Surrogate-model predictions

ML-predicted HSE06 run on β-Si3N4 (P63/m), As on N's site next to interstitial C (remark: shallow levels aren't counted) finished: (1+/0) defect level above the top of the valence band = 2.04 eV
ML-HSE06 run on elemental silicon, Na-Li pair (Na(i)–Li(Si)) (remark: shallow levels aren't counted) finished: (1+/0) defect level above the top of the valence band = 0.04 eV
ML-estimated HSE06 run on bixbyite yttrium(III) oxide, Zr-Li pair (Zr(Y)–Li(Y)) (remark: shallow levels aren't counted) finished: (0/1-) defect level above the top of the valence band = 1.08 eV
estimated HSE06 run on quartz (silicon dioxide) (P3221, trigonal), Y-P pair (Y(Si)–P(Si)) (remark: shallow levels aren't counted) finished: (1+/0) defect level above the top of the valence band = 1.15 eV
estimated HSE06 run on monoclinic ordered Hf0.5Zr0.5O2 (Pc, monoclinic), H-Co pair (H(i)–Co(i)), ordered mixed crystal (remark: shallow levels aren't counted) finished: (2+/0) defect level above the top of the valence band = 3.74 eV
ML-HSE06 run on beta-gallia, Na-Ta pair (Na(i)–Ta(Ga)) (remark: shallow levels aren't counted) finished: (3+/2+) defect level above the top of the valence band = 2.96 eV
estimated HSE06 run on cubic carbon (Fd-3m, cubic), Be-Be pair (Be(i)–Be(C)) (remark: shallow levels aren't counted) finished: (1+/0) defect level above the top of the valence band = 0.62 eV
estimated HSE06 run on m-hafnium dioxide, vacancy-P pair (V(O)–P(Hf)) (remark: shallow levels aren't counted) finished: (4-/5-) defect level above the top of the valence band = 5.53 eV
surrogate HSE06 run on wurtzite GaN (P63mc), Fe on Ga's site next to interstitial Na (remark: shallow levels aren't counted) finished: (1+/0) defect level above the top of the valence band = 2.04 eV
ML-HSE06 run on wurtzite AlN (P63mc), Sn on Al's site next to Ti on Al's site (remark: shallow levels aren't counted) finished: (1+/0) defect level above the top of the valence band = 4.14 eV
ML-predicted HSE06 run on bixbyite In2O3 (Ia-3), Be on In's site next to Ge on In's site (remark: shallow levels aren't counted) finished: (1+/0) defect level above the top of the valence band = 0.96 eV
ML-HSE06 run on 3C-carborundum, Sr-Pt pair (Sr(C)–Pt(C)) (remark: shallow levels aren't counted) finished: (1+/0) defect level above the top of the valence band = 1.21 eV